Machine-learning estimates, not calculations

Task: estimate the estimated r²SCAN+rVV10 result for a MoSi2-type OsAl$_{2}$ (001)/perovskite YScO$_{3}$ (110) stack.
Answer: work of separation 1.6 J/m²

Q: What does estimated r²SCAN+rVV10 give for Fm-3m Ac(111) on Fm-3m Ar(111) (remark: this method failed a lab check: work of separation)?
A: The work of separation is 0.1 J/m².

Task: estimate the estimated r²SCAN+rVV10 result for a cubic NbRuSb (100)/anti-Ruddlesden-Popper Ca$_{4}$P$_{2}$O (001) stack.
Answer: work of separation 1.7 J/m²

Q: What does estimated r²SCAN+rVV10 give for P63/mmc NbSe2(0001) on P6/mmm YbSi2(11-20)?
A: The work of separation is 0.9 J/m².

Q: What does estimated r²SCAN+rVV10 give for CuAu (101)/TaN-terminated Ta$_{2}$N (11$\bar{2}$1) (remark: this method has passed no lab check, and failed one on pairs that react)?
A: The work of separation is 3.1 J/m².

Task: estimate the estimated r²SCAN+rVV10 result for a tetragonal CuAl$_{2}$ (101)/cubic LaMg (100) stack.
Answer: work of separation 2.4 J/m²

Q: What does estimated r²SCAN+rVV10 give for a tetragonal Mo$_{5}$Si$_{3}$ (100)/orthorhombic CaAg (010) stack?
A: The work of separation is 2 J/m².

Task: estimate the estimated r²SCAN+rVV10 result for a trigonal TiTe$_{2}$ (0001)/trigonal V$_{6}$C$_{5}$ (0001) stack.
Answer: work of separation 0.9 J/m²